ML-r2SCAN+rVV10 on a learned potential's paths gives Ge vacancy hopping in Ge₄SeS₃ [P1̄] (ion charge: 2, path: the easiest) a migration barrier of 0.82 eV. ML-HSE06 hybrid DFT gives Zn₂TeSe (001) [I4̄2d] (from the bulk band edges) an ionization potential of 5.62 eV.